Surrogate-model predictions

| Compound | Theory | Work of interfacial separation [J m⁻²] |
|---|---|---|
| Fd-3m YRh2(111)/I4/mmm In(001) | ML-r2SCAN+rVV10 | 2.9 |
| Fm-3m DyH2(111) on Pm-3n W(111) | ML-r2SCAN+rVV10 | 3.2 |